Machine-learning estimates

ML-r2SCAN+rVV10 gives P6/mmm ThIr5(11-21) on Ibam Ba2ZnAs2(110) a shortest film–substrate distance of 2.44 Å.
ML-r2SCAN+rVV10 gives the HoMg(100)/WS$_{2}$(0001) interface a shortest film–substrate distance of 2.65 Å.
ML-r2SCAN+rVV10 predicts that the Si$_{3}$Ge(112) [diamond structure (110)]/YScO$_{3}$(100) interface has a shortest film–substrate distance of 1.72 Å.
ML-r2SCAN+rVV10 gives the MgCu$_{2}$(110)/ZnO(10-10) interface a shortest film–substrate distance of 1.97 Å.
ML-r2SCAN+rVV10 predicts that the Ag$_{3}$PS$_{4}$(010)/GaAs(110) interface has a shortest film–substrate distance of 2.37 Å.
ML-r2SCAN+rVV10 predicts that the CaO$_{2}$H$_{2}$(0001)/MgAg(100) interface has a shortest film–substrate distance of 2.06 Å.
ML-r2SCAN+rVV10 predicts that the TaP(103)/YCuS$_{2}$(100) interface has a shortest film–substrate distance of 2.36 Å.
ML-r2SCAN+rVV10 gives the BaF$_{2}$(111)/Ba$_{3}$TiS$_{5}$(001) interface a shortest film–substrate distance of 2.51 Å.